Estimated by a model fitted to DFT

estimated r2SCAN+rVV10 predicts that tetragonal MoO₂(001) on tetragonal W₂B(001) has a work of separation of 3.69 J/m2.
estimated r2SCAN+rVV10 predicts that Pm-3m NdB6(111) on Fm-3m VH2(111) has a work of separation of 2.24 J/m2.